Machine-learning estimates, not calculations

crystal; method; remark; interfacial cleavage energy [J/m²]
Cu₃Au(111)–YAlO₃(001) (orthorhombic perovskite structure) interface; ML-estimated r²SCAN+rVV10; this method failed a lab check: a work of adhesion's change between two substrates; 1.06